hexagonal YAuSn (P-62m, hexagonal) by ML-r²SCAN => absorptance averaged over the solar spectrum in the opaque limit 46 %
rhombohedral Ca2Ti2SiB4O14 (R-3, rhombohedral) by ML-r²SCAN => maximum ω_LO(Γ) 1408 cm^-1
monoclinic Pd3Cu21Ag2Au10 (P2_1/c, monoclinic) by ML-r²SCAN => N(E_F) including spin-orbit coupling 0.28 per eV per atom
orthorhombic ZrPd2Au (Pmmn, orthorhombic) by ML-r²SCAN => R(650 nm) 49 %
cubic NaNbO3 (Pm-3m, cubic) by ML-r2SCAN + spin-orbit coupling => spin-splitting coefficient α_VB 0.000 eV Å
monoclinic Sr2ScInNi2Ge6 (Pm, monoclinic) by ML-r²SCAN => interband contribution to ε_2 at 5 eV 9
triclinic C14H18Br2N2 (P1, triclinic) by ML-r2SCAN+rVV10 => C33 20 GPa
monoclinic Sn16Se3SCl24 (C2/m, monoclinic) by ML-r2SCAN+rVV10 => predicted smallest valence-to-conduction band separation at the same k-point 2.1 eV
trigonal AgAsSO6 (P312, trigonal) by ML-r²SCAN => c-axis hole mass m_h,c 1.6 mₑ
LaCrO4Cl (C2/m) by ML-r2SCAN+U => C12 28 GPa
orthorhombic Ca2TlVO6 (Cmc2_1, orthorhombic), at 300 kelvin by ML-r²SCAN => heat-capacity-weighted relative anharmonic linewidth (% of phonon frequency) 3.9
ScAuGa (P-6m2) by ML-r²SCAN => density 10 g/cc